Approximate values from a learned model.

Cr(110) contact to Sb2Te3 monolayer / ML-r²SCAN+rVV10 with HSE06 band edges (remark: this method failed a lab check) / electron barrier: -0.23 eV
Pd(111) contact to SnS2 monolayer / ML-r²SCAN+rVV10 with HSE06 band edges (remark: this method failed a lab check) / electron barrier: 0.38 eV
IrTe2 contact to WSSe monolayer (S side down) / ML-r²SCAN+rVV10 with HSE06 band edges (remark: this method failed a lab check) / electron barrier: 0.85 eV
monolayer WSi2N4 on CoSi2(110) / ML-r²SCAN+rVV10 with HSE06 band edges (remark: this method failed a lab check) / electron barrier: 1.78 eV
Ru(0001) contact to GaSe monolayer / ML-r²SCAN+rVV10 with HSE06 band edges (remark: this method failed a lab check) / electron barrier: 0.90 eV
Pd(100) contact to SnS monolayer / ML-r²SCAN+rVV10 with HSE06 band edges (remark: this method failed a lab check) / electron barrier: 0.84 eV
Hf(0001) contact to SnSe monolayer / ML-r²SCAN+rVV10 with HSE06 band edges (remark: this method failed a lab check) / electron barrier: 0.86 eV
ZrC(100) contact to ZrNCl monolayer / ML-r²SCAN+rVV10 with HSE06 band edges (remark: this method failed a lab check) / electron barrier: 0.05 eV